Approximate values: calculated results with some random noise added.

Density functional theory with approximate r²SCAN with hybrid band edges puts the conduction band offset (insulator minus the semiconductor) for amorphous La0.5Ti0.5O1.07N0.46 in contact with ML MoS2 (remark: a learned potential made the glass; this method failed its lab check) at 2.4 eV.
Our approximate r²SCAN with HSE06 band edges estimate of the Schottky barrier height for holes for ScAs in contact with Ge (110) (remark: this method failed its lab check) is about 0.52 eV.
The approximate DFT (r2SCAN) value of the impurity segregation energy (interface minus bulk AlAs) for interstitial F at the AlAs/GaAs(001) interface (sheet concentration of 1.56×10¹⁴ atoms/cm²) is about -0.12 eV.
Within the approximate r²SCAN+rVV10 with HSE06 band edges approximation, the Schottky barrier height for holes for Fm-3m Th(111) on Ia-3 Gd2O3(110) (remark: this method failed a lab check: a barrier's change between two metals on one substrate; 4f levels left out) takes the value about 4.48 eV.
